Surrogate-model predictions

β-Ga2O3 (C2/m), aluminum on the gallium site paired with potassium replacing a gallium atom by ML-estimated HSE06 (remark: shallow levels aren't counted) => charge transition level (+1/0) below the conduction band minimum 3.47 eV
HfZrO4 (Pc), Y_Hf substitution next to a Mn_i interstitial, an ordered alloy by surrogate HSE06 (remark: shallow levels aren't counted) => transition level below conduction band (-1/-2) 0.92 eV
wurtzite GaN, substitutional Al on the Ga sublattice paired with Te in place of one N atom by surrogate HSE06 (remark: shallow levels aren't counted) => distance of the +2/+1 level below the conduction band 3.02 eV
theta-Al2O3 (C2/m), F at a site normally held by O directly beside the C_O substitutional defect by ML-HSE06 (remark: shallow levels aren't counted) => CBM-referenced depth of ε(0/-1) 2.48 eV
hafnon (HfSiO4), one Sc atom in place of a host Si atom and a single Hf vacancy side by side by ML-HSE06 (remark: shallow levels aren't counted) => depth of the 0/-1 level below the CBM 5.76 eV
zinc-blende GaAs, Ni_Ga-F_i complex by estimated HSE06 (remark: shallow levels aren't counted) => energy of the -1/-2 transition below the conduction band bottom 0.76 eV
zinc-blende InP (F-43m), Ga_P substitution next to a P vacancy by ML-predicted HSE06 (remark: shallow levels aren't counted) => depth of the 0/-1 level below the CBM 0.44 eV
zinc-blende BAs, Si on B's site next to interstitial Li by ML-estimated HSE06 (remark: shallow levels aren't counted) => transition level below conduction band (+2/0) 0.25 eV
monoclinic ZrO2, As on Zr's site next to Ge on Zr's site by surrogate HSE06 (remark: shallow levels aren't counted) => transition level below conduction band (+1/-1) 2 eV
cubic CaF2, I at a site normally held by F and B on the Ca sublattice on neighbouring sites by ML-HSE06 (remark: shallow levels aren't counted) => -2/-3 transition level relative to the CBM (downward) 0.22 eV
HfO2 (Pca21), Nb on Hf's site next to interstitial Hf by ML-predicted HSE06 (remark: shallow levels aren't counted) => distance of the 0/-1 level below the conduction band 1.36 eV
cubic BN, copper replacing a boron atom next to lithium in place of one boron atom by surrogate HSE06 (remark: shallow levels aren't counted) => transition level below conduction band (-2/-3) 2.97 eV
2H-WSe2, Cl substituting for Se next to an extra, interstitial Co atom by ML-estimated HSE06 (remark: shallow levels aren't counted) => distance of the +2/+1 level below the conduction band 0.65 eV
anatase TiO2, nearest-neighbour configuration of the K interstitial and substitutional Ga on the Ti site by estimated HSE06 (remark: shallow levels aren't counted) => +1/0 level below the conduction band minimum 2.99 eV
2H-WS2 (P63/mmc), W monovacancy and one As atom in place of a host S atom side by side by ML-estimated HSE06 (remark: shallow levels aren't counted) => energy of the -1/-2 transition below the conduction band bottom 0.6 eV
diamond cubic Si, B-on-Si substitution adjacent to the Ag-on-Si substitution by surrogate HSE06 (remark: shallow levels aren't counted) => transition level below conduction band (0/-1) 0.6 eV
zinc-blende ZnS, first-neighbour pair formed by substitutional Cd on the Zn site and Ge on the Zn sublattice by ML-HSE06 (remark: shallow levels aren't counted) => transition level below conduction band (+2/0) 1.63 eV
zinc-blende SiGe (F-43m), complex of Ag at a Ge site and interstitial O, an ordered alloy by surrogate HSE06 (remark: shallow levels aren't counted) => energy of the +1/0 transition below the conduction band bottom 1.06 eV
β-Si3N4, B_Si-Mn_Si pair by ML-estimated HSE06 (remark: shallow levels aren't counted) => CBM-referenced depth of ε(+1/0) 5.54 eV
wurtzite AlN (P63mc), Sn_Al-V_N complex by ML-predicted HSE06 (remark: shallow levels aren't counted) => distance of the +2/+1 level below the conduction band 2.67 eV
2H-MoS2, nearest-neighbor pair of Br substituting for S and a Ba atom occupying a Mo site by ML-HSE06 (remark: shallow levels aren't counted) => energy of the 0/-1 transition below the conduction band bottom 1.05 eV
α-quartz SiO2, nearest-neighbor pair of sodium in place of one silicon atom and carbon at a silicon site by ML-estimated HSE06 (remark: shallow levels aren't counted) => -1/-2 thermodynamic level below the CBM 4.35 eV
B4 ZnO, nearest-neighbor pair of a Si atom occupying an O site and substitutional In on the Zn sublattice by surrogate HSE06 (remark: shallow levels aren't counted) => transition level below conduction band (+3/+1) 2.06 eV